Formula & Space group & Case & Method & Remark & Result \\
\hline
GeMoO4 & P21212 & - & ML-r²SCAN+U & - & gap slope with pressure 2 meV/GPa \\
Mg1 Pd1 Pt1 Zr1 & F-43m & - & ML-DFT (r2SCAN) & - & formation energy with spin-orbit coupling -0.89 eV/atom \\
CrCu6SbPt5O16 & P42nm & - & ML-r²SCAN+U & - & Debye temperature 369 K \\
Bi1 Ca4 Ga3 Ge5 & P3 & - & ML-DFT (r2SCAN) & - & interband ε2 (0.75 eV) 7.6 \\
Cu1 Mn1 Ni2 Tl1 & P4/mmm & - & ML-DFT (r2SCAN) & - & transverse sound speed 2.08 km/s \\
Ga2 Nb5 P1 & I4/mcm & - & ML-DFT (r2SCAN) & - & least unscreened plasma energy over polarisations 2.67 eV \\
Mg7 Pt4 Sr3 & C2/m & - & ML-DFT (r2SCAN) & - & reflectance (450 nm) 55.5 % \\
Ag3 Rb1 S2 & C2/m & point defect N(S), at the defect's most favorable μ limit & ML-r²SCAN with HSE06 band edges & further charges may be stable & formation energy with Fermi level at valence band top (charge 0) 4.29 eV \\